Ga6Mg6Ca (Immm, No. 71) was studied in ML-DFT (r2SCAN), where its transverse sound speed equals 2.75 km/s. Cs2KRb3Br6 (C2/m, No. 12) was studied in ML-r2SCAN+rVV10, where its volume equals 41.8 Å³/atom. Within ML-r2SCAN+rVV10, C12H11Ti3OSe (P-1, No. 2) is found to have a hole density of states mass of 10.5 m_e. Within ML-DFT (r2SCAN), Al2Fe2NiTe3 (P-3m1, No. 164) is found to have a density of 5.63 g/cm³.